# Estimates from a network trained on simulations

ML-r2SCAN+rVV10 shifted to the HSE06 gap predicts that ZnSnAsP [I212121] has a refractive index at 589 nm (along c) of 3.98. ML-r2SCAN+rVV10 shifted to the HSE06 gap gives C$_{18}$H$_{24}$FeZr$_{14}$O$_6$ [No. 148] a refractive index at 589 nm (along c) of 2.58. ML-r2SCAN shifted to the HSE06 gap predicts that Fe$_2$Pb$_3$WO$_9$ [No. 4] has a refractive index at 589 nm (along c) of 2.52. ML-r2SCAN shifted to the HSE06 gap gives Cd$_6$TeSeO$_{12}$ [No. 5] a refractive index at 589 nm (along c) of 2.09. ML-r2SCAN shifted to the HSE06 gap predicts that Bi$_2$Mg$_6$O$_9$ [No. 2] has a refractive index at 589 nm (along c) of 2.05. ML-r2SCAN+U shifted to the HSE06 gap gives ScNbF7 [P42nm] a refractive index at 589 nm (along c) of 1.57. ML-r2SCAN+U shifted to the HSE06 gap predicts that InY$_2$MoO$_6$ [No. 146] has a refractive index at 589 nm (along c) of 2.09. ML-r2SCAN shifted to the HSE06 gap predicts that Mg$_2$CaO$_4$ [No. 57] has a refractive index at 589 nm (along c) of 1.79.